Machine-learning estimates, not calculations

Crystal & Space group & Case & Theory & Result \\
\hline
hexagonal GaN & - & complex of an arsenic atom occupying a gallium site and iodine replacing a nitrogen atom & ML-predicted HSE06 & binding energy for all-neutral constituents 1.02 eV \\
β-Ga2O3 & - & Ti_Ga-H_i pair & ML-estimated HSE06 & stabilization energy of the pair in Ti_Ga(+1) + H_i(+1) → Ti_Ga–H_i(+2) -0.39 eV \\
4H-silicon carbide & P6$_{3}$mc & vanadium at an interstitial site complexed with a S atom occupying a C lattice site & ML-predicted DFT-HSE06 & binding energy for $\mathrm{S_{C}}^{1+}$ + $\mathrm{vanadium_{i}}^{0}$ -> ($\mathrm{S_{C}}$-$\mathrm{vanadium_{i}}$)$^{1+}$ (positive if bound) 1.33 eV \\
tetragonal GeO2 & - & Fe on Ge's site next to interstitial H & surrogate HSE06 & energy gain upon Fe_Ge(0) + H_i(+1) → Fe_Ge–H_i(+1) 0.27 eV \\